Task: estimate the ML-r2SCAN+rVV10 result for C2H6BiN9OSe (#19).
Answer: elastic constant (C12) 14 GPa

Q: What does ML-DFT (r2SCAN) give for C14 Os2Sc?
A: The absorption of a small sphere in water (400 to 700 nm) is 10.4 μm²/μm³.

Task: estimate the ML-DFT (r2SCAN) result for YPt10Bi (Pmmm).
Answer: plasmonic quality −ε1/ε2 at 633 nm 0.31

Task: estimate the ML-r2SCAN+rVV10 result for SiF2Se (#52).
Answer: hole mass (along c) 5.5 m_e